Neural-network predictions (not calculations):

Ag2F(01-11)/LaScO3(100) contact; ML-r²SCAN+rVV10 with HSE06 band edges (remark: this method failed a lab check); electron barrier 3.5 eV
HfSiS(001)/AlGaN2(110) [wurtzite (10-10)] contact, coincidence cell 3; ML-r²SCAN+rVV10 with HSE06 band edges (remark: this method failed a lab check); electron barrier 2.3 eV